These notes report only estimates from a machine-learned model of what the named methods would give, not calculations or measurements. Some random noise has been added.

At the ML-predicted DFT-HSE06 level, the pairing energy for neutral pair from neutral constituents (energy cost of separating the pair) for the P_O–N_i complex in ceria (CeO2) (Fm-3m) is about 3.17 eV.
Going by ML-predicted DFT-HSE06, the E_bind (neutral defects, positive means attraction) for a Br substitutional neighboring a Ge substitutional in diamond cubic Si (Fd-3m) should be 0.5 eV.
In the case of interstitial Zn paired with a substitutional Na impurity at the Si site in zinc-blende SiGe (atomically ordered alloy), the binding energy (positive if they attract) (between neutral defects) from ML-predicted DFT-HSE06 is 3.71 eV.
The ML-predicted DFT-r2SCAN work of separation for ζ-Fe2N-structured ditungsten carbide (101) coated with ruthenium aluminide (110), with 5.9 atoms of oxygen per square nanometre at the boundary (remark: not checked against measurements) is 1.7 J m-2.
The ML-predicted DFT-r2SCAN data give the relaxed separation work for the iridium(111)/rock salt-structured potassium chloride (001) interface with 0.80 ML of boron (remark: not checked against measurements) as 0.4 J m-2.
Modelling silver(111) in contact with W-ended tungsten carbide-structured tungsten carbide (0001) across an interface containing chlorine at an areal density of 11.7 nm^-2 (remark: this method has passed no lab check, and failed one on pairs that react) with ML-predicted r2SCAN+rVV10, one finds that the interfacial work of separation (both surfaces relaxed, impurity retained by the one that binds it more strongly) is 1.2 J m-2.
Checked the ML-predicted r2SCAN+rVV10 work of separation for the cobalt aluminide (110)-on-Hf-ended aluminium diboride-structured hafnium diboride (0001) interface carrying an amount of hydrogen equivalent to 0.38 ML (remark: this method has passed no lab check, and failed one on pairs that react) and got 2.98 J m-2.
For indium(101)/orthorhombic perovskite-structured lanthanum gallate (120) with an amount of carbon equivalent to 0.81 ML between film and substrate (remark: this method failed a lab check: a work of adhesion's change between two substrates), the work of separation (relaxed separated slabs minus the joined interface, per unit area, with the impurity on its preferred side) at the ML-predicted r2SCAN+rVV10 level of theory is 0.7 J m-2.
ML-predicted DFT-HSE06 puts the binding energy (positive if they attract) (between neutral defects) for a defect pair of substitutional Ta on the B site and substitutional Si on the N site in hexagonal boron nitride at about 4.4 eV.
Here the relaxed interfacial work of separation for a film of gold(111) on rock salt-structured niobium carbide (110) with nitrogen at a dose of 1.0e15 cm^-2 at the interface (remark: this method has passed no lab check, and failed one on pairs that react) is given by ML-predicted r2SCAN+rVV10 as about 0.65 J m-2.
The entry for a defect pair in single-layer molybdenum ditelluride with an added sulfur atom on top of the layer next to an added copper atom on top of the layer records the ML-predicted DFT-HSE06 association energy (energy released on pairing, with all species neutral) as 1.7 eV.
If ML-predicted DFT-r2SCAN is used for ditantalum boride on silicon(100) with the niobium interstitial at the interface (remark: an idealized interface), the resulting segregation energy (minimum dopant energy over interface sites minus its energy within the semiconductor) is -2.1 eV.
